Neural-network predictions:

Crystal, Space group, Case, Functional, Result
RaO, P6₃/mmc, 300 K, ML-r2SCAN+rVV10, phonon thermal conductivity of the isotopically pure crystal 4 W/mK
Sc₂GeO₅, C2/c, 300 K, ML-r²SCAN, phonon thermal conductivity of the isotopically pure crystal 9 W/mK
RuAsSe, P2₁/c, temperature: 300, ML-r2SCAN+rVV10, "isotopically pure average lattice thermal conductivity at 300 K (r2SCAN, BTE) 29 W/mK"
Be₃B₈O₆As₆, Pmm2, temperature: 300, ML-r²SCAN, "isotopically pure average lattice thermal conductivity at 300 K (r2SCAN, BTE) 45 W/mK"
PdSeO, P212121, temperature: 300, ML-r2SCAN+rVV10, "isotopically pure average lattice thermal conductivity at 300 K (r2SCAN, BTE) 10 W/mK"
ErBH₆, P4̄, -, ML-r²SCAN, "isotopically pure average lattice thermal conductivity at 300 K (r2SCAN, BTE) 6 W/mK"
WBS₄, P2₁, -, ML-r2SCAN+rVV10, "isotopically pure average lattice thermal conductivity at 300 K (r2SCAN, BTE) 18 W/mK"
CsHS₆, P2₁, -, ML-r²SCAN, "isotopically pure average lattice thermal conductivity at 300 K (r2SCAN, BTE) 0.5 W/mK"